Machine-learning estimates, not calculations

When Zr2Ni(110) [I4/mcm] on top of HoHg(110) [Pm-3m] is calculated with ML-estimated r²SCAN+rVV10, the work of separation per unit area is 2.8 J/m^2. We ran ML-estimated r²SCAN+rVV10 on Pmn21 Ag3PS4(100) on P21/m V2O5(001) and found that its work of separation per unit area is 0.4 J/m^2. When silver(III) oxide (010) [Fdd2] on top of boron phosphide (110) [F-43m] is calculated with ML-estimated r²SCAN+rVV10, the work of separation per unit area is 4.79 J/m^2. When zirconium silicon sulfide (001) [P4/nmm] on top of Pd16S7(110) [I-43m] is calculated with ML-estimated r²SCAN+rVV10, the work of separation per unit area is 1.46 J/m^2. We ran ML-estimated r²SCAN+rVV10 on cobalt monogermanide (110) [C2/m] on top of cadmium diphosphide (110) [Pna21] (remark: this method failed a lab check: work of separation) and found that its work of separation per unit area is 1.61 J/m^2. When Cmc21 Cs2Se3(010) on P-43m Cu3NbSe4(100) is calculated with ML-estimated r²SCAN+rVV10, the work of separation per unit area is 0.72 J/m^2. When R-3m CuRhO2(01-12) on R-3m Ge4As2Te7(0001) is calculated with ML-estimated r²SCAN+rVV10, the work of separation per unit area is 0.93 J/m^2. We ran ML-estimated r²SCAN+rVV10 on P42/mnm RuO2(110) on Cmcm YSi(010) and found that its work of separation per unit area is 3.31 J/m^2. When PrPt2(100) [Fd-3m] on top of sodium azide (01-12) [R-3m] is calculated with ML-estimated r²SCAN+rVV10 (remark: this method failed a lab check: work of separation), the work of separation per unit area is 0.96 J/m^2. When Cu3VS4(110) [P-43m] on top of Si3Ge(112) [P-4m2] [diamond structure (110)] is calculated with ML-estimated r²SCAN+rVV10, the work of separation per unit area is 1.25 J/m^2. When BaNb4O6(001) [P4/mmm] on top of Ir3Ge7(100) [Im-3m] is calculated with ML-estimated r²SCAN+rVV10, the work of separation per unit area is 1.26 J/m^2. We ran ML-estimated r²SCAN+rVV10 on copper(110) [Fm-3m] on top of Nb3Se4(11-20) [P63/m] and found that its work of separation per unit area is 1.26 J/m^2. When LaRu2(110) [Fd-3m] on top of lanthanum aluminate (01-12) [R-3c] is calculated with ML-estimated r²SCAN+rVV10 (remark: this method failed a lab check: work of separation), the work of separation per unit area is 2.01 J/m^2. We ran ML-estimated r²SCAN+rVV10 on P6/mmm LaCu2(10-10) on R-3m Bi2Te3(0001) (remark: this method failed a lab check: work of separation) and found that its work of separation per unit area is 2.03 J/m^2. We ran ML-estimated r²SCAN+rVV10 on cobalt monosilicide (110) [P213] on top of LuIr2(110) [Fd-3m] and found that its work of separation per unit area is 4.11 J/m^2. When a niobium(110)/ruthenium dioxide (101) stack is calculated with ML-estimated r²SCAN+rVV10 (remark: this method has passed no lab check, and failed one on pairs that react), the interface separation energy is 4.75 J/m^2. When Hf3Si2(110) [P4/mbm] on top of chromium aluminum carbide (0001) [P63/mmc] is calculated with ML-estimated r²SCAN+rVV10, the work of separation per unit area is 5 J/m^2. We ran ML-estimated r²SCAN+rVV10 on LaCuO2(01-12) [R-3m] on top of bismuth oxychloride (001) [P4/nmm] and found that its work of separation per unit area is 0.49 J/m^2. We ran ML-estimated r²SCAN+rVV10 on ruthenium aluminide (110) [Pm-3m] on top of Cu3Al(100) [Pmmn] and found that its work of separation per unit area is 3.8 J/m^2. When tungsten diselenide (0001) [P63/mmc] on top of Bi2TeO5(100) [Aem2] is calculated with ML-estimated r²SCAN+rVV10, the work of separation per unit area is 0.31 J/m^2. When TiTc(110) [Pm-3m] on top of ScRh3(110) [Pm-3m] is calculated with ML-estimated r²SCAN+rVV10, the work of separation per unit area is 4.76 J/m^2. When Zr5Al3C(10-10) [P63/mcm] on top of silicon(100) [Fd-3m] is calculated with ML-estimated r²SCAN+rVV10 (remark: this method failed a lab check: work of separation), the work of separation per unit area is 2.79 J/m^2. We ran ML-estimated r²SCAN+rVV10 on vanadium(111) [Im-3m] on top of Nb3Au(100) [Pm-3n] and found that its work of separation per unit area is 4.55 J/m^2. We ran ML-estimated r²SCAN+rVV10 on Ge4As2Te7(0001) [R-3m] on top of MgPSe3(0001) [R-3] and found that its work of separation per unit area is 0.23 J/m^2.